compound, symmetry, functional, modulus of rigidity (G) [GPa]
Ca2P2TeO9, P-1, ML-r²SCAN, 33.7